Crystal; Symmetry; Theory; Shear modulus [GPa]
Cd2Cs2Te3; C2/c, no. 15; ML-DFT (r2SCAN); 8.4
Al5IrNa2; I-42d, no. 122; ML-DFT (r2SCAN); 26.8
NH4Bi(C2O4)2·2H2O; P6_222, no. 180; ML-r²SCAN+rVV10; 11.2
Cu4Co3Cr24MgTh; P6/m, no. 175; ML-DFT (LDA); 92
Cs2NaCoC6N6; Fm-3m, no. 225; ML-DFT (r2SCAN); 8.6
DyGa7Au4; P-1; ML-DFT (r2SCAN); 26.3
ZnNi5Ge3; P6_3/mcm, no. 193; ML-DFT (r2SCAN); 42.2
GaCs2O4; Pnma, no. 62; ML-DFT (r2SCAN); 12.1
Al4Co5Si2; P-3m1, no. 164; ML-DFT (r2SCAN); 118
HfCrSn2; Cmmm; ML-DFT (r2SCAN); 56
PbK2P4O12; I-4, no. 82; ML-DFT (r2SCAN); 19.1
Y6V6In3SbIr7; Fm-3m; ML-DFT (r2SCAN); 55